Estimated by a model fitted to DFT

* Im-3m Li(111) on P-3m1 Ni2In3(0001): ML-estimated r2SCAN+rVV10 work of separation 2.1 J/m²
* Al₃Sc(111) on top of fluorite-type CaF₂(110): ML-estimated r2SCAN+rVV10 (remark: this method failed a lab check: a work of adhesion's change between two substrates) work of separation 0.6 J/m²
* orthorhombic Ag₂O₃(110)/orthorhombic V₂MoO₈(010): ML-estimated r2SCAN+rVV10 work of separation 1.5 J/m²
* hexagonal V₂AlC(10-10)/hexagonal Ti₂GaN(10-10): ML-estimated r2SCAN+rVV10 work of separation 4.5 J/m²
* I4/mcm Hf2Ge(112) on P63/mmc Mg(10-10): ML-estimated r2SCAN+rVV10 work of separation 2.4 J/m²
* cubic ScSb(100)/tetragonal ZrSiO₄(110): ML-estimated r2SCAN+rVV10 (remark: this method failed a lab check: work of separation) work of separation 0.6 J/m²
* Cmmm Nb5B6(010) on P6/mmm LaGa2(10-11): ML-estimated r2SCAN+rVV10 work of separation 3 J/m²
* cubic Pd(100)/hexagonal ScB₂(10-11): ML-estimated r2SCAN+rVV10 work of separation 4 J/m²
* P63/mmc AuSn(10-11) on I4/mmm Ba3In2O6(001): ML-estimated r2SCAN+rVV10 (remark: this method failed a lab check: work of separation) work of separation 1 J/m²
* Be(0001) on top of MnP-type PtSi(210): ML-estimated r2SCAN+rVV10 (remark: this method has passed no lab check, and failed one on pairs that react) work of separation 2.2 J/m²
* I4/mmm SrGa4(103) on P4/nbm BaAl2Te4(100): ML-estimated r2SCAN+rVV10 (remark: this method failed a lab check: work of separation) work of separation 0.5 J/m²
* monoclinic Ni₅Ge₃(100)/trigonal Co₂AlSi₂(11-20): ML-estimated r2SCAN+rVV10 work of separation 3.3 J/m²
* cubic Ba₃SnO(111)/tetragonal In(101): ML-estimated r2SCAN+rVV10 work of separation 1.4 J/m²
* cubic LaMg(110)/rhombohedral KErS₂(0001): ML-estimated r2SCAN+rVV10 (remark: this method failed a lab check: work of separation) work of separation 0.2 J/m²
* cubic SiC₂N₄(110)/cubic NaF(100): ML-estimated r2SCAN+rVV10 work of separation 0.1 J/m²
* orthorhombic ZrPtGe(001)/tetragonal SmSF(001): ML-estimated r2SCAN+rVV10 (remark: this method failed a lab check: work of separation) work of separation 1.4 J/m²
* orthorhombic PtGe₂(110)/orthorhombic CaZrO₃(010): ML-estimated r2SCAN+rVV10 (remark: this method failed a lab check: work of separation) work of separation 0.9 J/m²
* orthorhombic CrB₄(101)/hexagonal LaZn₅(10-10): ML-estimated r2SCAN+rVV10 work of separation 2.7 J/m²
* Pm-3m ScPt(110) on Pm-3m SrHg(111): ML-estimated r2SCAN+rVV10 work of separation 1.7 J/m²
* P63/mmc Pm(0001) on R-3m Pt2Te3(0001): ML-estimated r2SCAN+rVV10 work of separation 2 J/m²
* hexagonal Ru(0001)/cubic K₂SnCl₆(111): ML-estimated r2SCAN+rVV10 (remark: this method failed a lab check: work of separation) work of separation 0.9 J/m²
* tetragonal CoGa₃(100)/cubic Si(100): ML-estimated r2SCAN+rVV10 (remark: this method failed a lab check: work of separation) work of separation 2.4 J/m²
* orthorhombic WTe₂(001)/orthorhombic Cu₂GeTe₃(101): ML-estimated r2SCAN+rVV10 work of separation 0.4 J/m²
* P63/mmc Tl(0001) on Fd-3m ScNi2(100): ML-estimated r2SCAN+rVV10 work of separation 2.1 J/m²